Predictions of a model fitted to DFT:

ML-r²SCAN with hybrid band edges run on amorphous AlLaO3 on Ge7Sn (remark: a learned potential made the glass; this method failed a lab check) finished: electron barrier = 3.4 eV
ML-DFT-HSE06 run on Lu2ScGaO6 (space group P21/c) finished: electronic permittivity = 4.1
ML-r²SCAN+rVV10 run on RuAl(110) on SnO2(100) (rutile structure) (remark: this method failed a lab check) finished: work of separation = 2.4 J/m²
ML-DFT-r2SCAN run on a-Al0.45Ga0.46Sr0.09OxNy (N/(N+O) = 0.16) (remark: a learned potential made the glass) finished: estimated gap with tail states = 2.9 eV
an ML model of a learned potential run on amorphous Ge41Ga9Te50 finished: density = 5.3 g/cm³
ML-DFT-r2SCAN run on BeGeN2 (space group P41212) finished: formation energy = -0.7 eV per atom
ML-HSE06+SOC run on junction between MgSSe (Se fraction 0.5) and GaAs, (110) orientation, at the in-plane lattice constant of GaAs0.25P0.75 (remark: this method failed a lab check) finished: hole barrier from the first layer into the second = -2.1 eV
ML-r²SCAN with HSE06 band edges run on Sr2YSbO6 (space group P21/c), Mg on Y's site, in the growth that favours it most (remark: further charges may be stable) finished: formation energy with Fermi level in mid gap = -0.6 eV
ML-DFT-r2SCAN run on SrCaAg (space group C2/m, no. 12) finished: plasma frequency = 3.5 eV
ML-r²SCAN+rVV10 run on P-6m2 MoP(10-10) on top of F-43m BeS(110) (remark: this method failed a lab check) finished: work of separation = 0.3 J/m²
ML-r²SCAN with HSE06's shift run on a-In0.8Pb0.2O1.4 (remark: a learned potential made the glass; this method failed a lab check) finished: estimated Tauc gap = 2.1 eV
ML-DFT-HSE06 run on CdSnSbP (space group Cc, no. 9), Hf_Sn center (remark: further charges may be stable) finished: transition level above valence band (+1/0) = 0.0 eV